Surrogate-model predictions

Q: What does surrogate r2SCAN+rVV10 give for Nb$_{2}$Se(001)/V$_{3}$Ge(110)?
A: The ideal work of separation is 2.9 J/m^2.

Task: estimate the surrogate r2SCAN+rVV10 result for P4/mmm PdHg(110) on Fd-3m NdMg2(110).
Answer: ideal work of separation 2.3 J/m^2

Task: estimate the surrogate r2SCAN+rVV10 result for B-terminated rhenium diboride (0001) (rhenium diboride structure) covered by platinum(001) (remark: this method has passed no lab check, and failed one on pairs that react).
Answer: ideal work of separation 3.6 J/m^2

Task: estimate the surrogate r2SCAN+rVV10 result for bismuth(0001)/cadmium diarsenide (100) (remark: this method failed a lab check: work of separation).
Answer: ideal work of separation 0.6 J/m^2